{"formula": "Sr2CaAg", "sg": "P4mm, no. 99", "xc": "ML-r2SCAN", "average imaginary part of the interband relative permittivity (800–2500 nm)": 25.6}
{"formula": "Y3Mg3RhInGa", "sg": "P-6", "xc": "ML-r2SCAN", "average imaginary part of the interband relative permittivity (800–2500 nm)": 33.6}
{"formula": "Sc8As3PS3", "sg": "R-3m, no. 166", "xc": "ML-r2SCAN", "average imaginary part of the interband relative permittivity (800–2500 nm)": 15.5}
{"formula": "Y2Ti9In", "sg": "P4/mmm, no. 123", "xc": "ML-r2SCAN", "average imaginary part of the interband relative permittivity (800–2500 nm)": 45.0}